At the ML-r2SCAN level, intermetallic Ti₅CrRhAu (space group Cm) shows a bulk modulus K of 144 GPa.
At the ML-r²SCAN+U level, KMg3O6 (space group C2/c) shows a bulk modulus K of 71 GPa.
At the ML-r2SCAN level, the yttrium lanthanum iridium oxide Y₂LaIrO₈ (space group Cmmm) shows a bulk modulus K of 141 GPa.
At the ML-r²SCAN+rVV10 level, AgYGa4Te8 (space group C2) shows a bulk modulus K of 33.5 GPa.
At the ML-r2SCAN level, intermetallic Mg₂NiPt (space group Amm2) shows a bulk modulus K of 104 GPa.
At the ML-r2SCAN level, LiAgIn (space group Cmm2) shows a bulk modulus K of 55 GPa.
At the ML-r²SCAN+rVV10 level, Y₆Sb₃AsP₂ (space group C2/m) shows a bulk modulus K of 76 GPa.
According to ML-r2SCAN, double perovskite Sr₂CeIrO₆ has a bulk modulus K of 154 GPa.